Within ML-r²SCAN+rVV10, KZnInSe3 (Cmcm) is found to have a ΘD from the first moment of the phonon DOS of 242 K.
lanthanum aluminate (LaAlO3) (Pnma) was studied in ML-r²SCAN, where its ΘD from the first moment of the phonon DOS equals 712 K.
Ga14H14Cu2I2N4 (P-1) was studied in ML-r²SCAN+rVV10, where its ΘD from the first moment of the phonon DOS equals 1226 K.
Cl5 Pr1 Rb2 (Pnma) was studied in ML-r²SCAN+rVV10, where its ΘD from the first moment of the phonon DOS equals 245 K.
Ca1 Mg1 O2 (Pnma) was studied in ML-r²SCAN, where its ΘD from the first moment of the phonon DOS equals 658 K.
Sr5Si3 (I4/mcm) was studied in ML-r²SCAN, where its ΘD from the first moment of the phonon DOS equals 259 K.
calcium sulfate (CaSO4) (I41/a) was studied in ML-r²SCAN, where its ΘD from the first moment of the phonon DOS equals 941 K.
Within ML-r²SCAN, Fe1 Ru1 Ta1 Zn1 (F-43m) is found to have a ΘD from the first moment of the phonon DOS of 322 K.